Machine-learning estimates, not calculations

2H-WS2 (space group P63/mmc), C on W's site next to Ti on W's site by ML-predicted HSE06 -> complex binding energy (C_W× + Ti_W× → (C_W–Ti_W)×, energy released on pairing) 0.42 eV
HfO2 (space group Pca21), W on Hf's site next to interstitial Hf by ML-estimated HSE06 (remark: shallow levels aren't counted) -> (+3/+4) level's depth below the conduction band minimum 2.5 eV
Si-I, boron substitutional next to a potassium substitutional by ML-predicted HSE06 (remark: shallow levels aren't counted) -> (−1/0) level relative to the valence band maximum 0.85 eV
zinc-blende GaAs (space group F4̄3m, #216), carbon in an interstitial position next to nickel in an interstitial position by ML-HSE06 (remark: shallow levels aren't counted) -> (−1/0) level relative to the valence band maximum 1.06 eV
C (space group Fd3̄m, #227), selenium substitutional next to beryllium in an interstitial position by ML-HSE06 -> complex binding energy (Se_C× + Beᵢ• → (Se_C–Beᵢ)•, energy released on pairing) 1.11 eV
alpha-quartz SiO₂, copper in an interstitial position next to fluorine in an interstitial position by ML-estimated HSE06 -> complex binding energy (n-type limit, E_F = E_c, energy released on pairing) -0.33 eV
InGaZnO4 (space group P2/m), As on Ga's site next to La on In's site, an ordered alloy by ML-estimated HSE06 -> complex binding energy (As_Ga•• + La_In× → (As_Ga–La_In)••, energy released on pairing) 0.13 eV
diamond-cubic Ge (space group Fd-3m), Te on Ge's site next to Zn on Ge's site by ML-predicted HSE06 -> complex binding energy (Te_Ge•• + Zn_Ge′′ → (Te_Ge–Zn_Ge)×, energy released on pairing) 1.45 eV
TiO₂ (space group I4₁/amd, #141), iron hopping between interstitial positions, anatase, doubly positive by ML-HSE06 -> migration barrier 0.85 eV
theta-Al₂O₃ (space group C2/m, #12), bromine substituting for oxygen next to magnesium substituting for aluminum by estimated HSE06 -> complex binding energy (Br_O•• + Mg_Al× → (Br_O–Mg_Al)••, energy released on pairing) 1.46 eV
BAs (space group F4̄3m, #216), oxygen hopping between interstitial positions, zinc-blende, doubly negative by surrogate r²SCAN -> migration barrier 1.69 eV
Cu₂O (space group Pn3̄m, #224), silver hopping between interstitial positions, cuprite, singly positive by ML-predicted r²SCAN -> migration barrier 0.42 eV
4H-SiC, aluminum substituting for silicon next to aluminum substituting for silicon by ML-estimated HSE06 (remark: shallow levels aren't counted) -> (−1/0) level relative to the valence band maximum 0.25 eV
monoclinic ZrO₂ (space group P2₁/c, #14), indium substituting for zirconium next to lithium substituting for zirconium by ML-estimated HSE06 -> complex binding energy (neutral defects, energy released on pairing) 1.03 eV
ZrSiO₄ (space group I4₁/amd, #141), barium substituting for silicon next to carbon in an interstitial position by estimated HSE06 -> complex binding energy (p-type limit, E_F = E_v, energy released on pairing) -0.12 eV
HfZrO₄ (space group Pc, #7), barium substituting for hafnium next to tantalum substituting for hafnium, alloy in an ordered configuration by surrogate HSE06 -> complex binding energy (Fermi level at the host's own trapped hole's level, energy released on pairing) 0.17 eV
zircon-type HfSiO₄, lanthanum substituting for silicon next to hydrogen in an interstitial position by ML-HSE06 -> complex binding energy (La_Si′ + Hᵢ′ → (La_Si–Hᵢ)′′, energy released on pairing) -0.01 eV
wurtzite GaN (space group P63mc), Ti on Ga's site next to interstitial Li by ML-HSE06 -> complex binding energy (p-type limit, E_F = E_v, energy released on pairing) -0.38 eV
2H-MoS2 (space group P63/mmc), S on Mo's site next to Y on Mo's site by ML-HSE06 -> complex binding energy (neutral defects, energy released on pairing) 0.87 eV
bixbyite In₂O₃, arsenic substituting for indium next to beryllium substituting for indium by ML-predicted HSE06 -> complex binding energy (As_In•• + Be_In× → (As_In–Be_In)••, energy released on pairing) 0.62 eV
wurtzite AlN (space group P6₃mc, #186), iron substituting for aluminum next to germanium substituting for aluminum by ML-estimated HSE06 -> complex binding energy (Fe_Al× + Ge_Al• → (Fe_Al–Ge_Al)•, energy released on pairing) -0.01 eV
zinc-blende GaP, carbon in an interstitial position next to a gallium self-interstitial by estimated HSE06 (remark: shallow levels aren't counted) -> (0/+1) level relative to the valence band maximum 1.39 eV
hexagonal La₂O₃ (space group P3̄m1, #164), nitrogen substituting for oxygen next to nitrogen substituting for oxygen by ML-HSE06 -> complex binding energy (neutral defects, energy released on pairing) 0.68 eV
ZnTe (space group F-43m), Mn on Zn's site next to interstitial H by ML-HSE06 (remark: shallow levels aren't counted) -> (0/+1) level relative to the valence band maximum 0.83 eV